A fitted model's guesses

Compound; Space group; Method; Predicted band gap [eV]
cubic KScPNCl; Fm3̄m; ML-HSE06; 0.75
La3BiSe2; P-3m1; ML-HSE06; 0.00
Al2TeO5; Cmcm; ML-HSE06; 4.17
orthorhombic cesium thallium bromide (CsTlBr₄); P2₁2₁2₁; ML-HSE06; 2.78